Machine-learning estimates, not calculations

Pnma ZrGe(001) on Cmcm CaAg(001) by surrogate r²SCAN+rVV10 => W_sep 1.7 J m-2
film of ThNi2(10-10) on Cr(110) by surrogate r²SCAN+rVV10 => W_sep 4.4 J m-2
film of NiSi3P4(100) on monoclinic BiVO4(010) by surrogate r²SCAN+rVV10 => W_sep 1 J m-2
P21/m Nb2Se3(10-1) on Pm-3m PrMg(100) by surrogate r²SCAN+rVV10 => W_sep 1.8 J m-2
Fm-3m ScSe(100) on Pnnm RuAs2(101) by surrogate r²SCAN+rVV10 (remark: this method failed a lab check: work of separation) => W_sep 2 J m-2
film of Li(110) on Zn(0001) by surrogate r²SCAN+rVV10 => W_sep 1.4 J m-2
film of ScGe2(010) on BaZnF4(110) by surrogate r²SCAN+rVV10 (remark: this method failed a lab check: work of separation) => W_sep 1.5 J m-2
Ni(111)/Ta2O5(100) interface by surrogate r²SCAN+rVV10 (remark: this method failed a lab check: a work of adhesion's change between two substrates) => W_sep 1.2 J m-2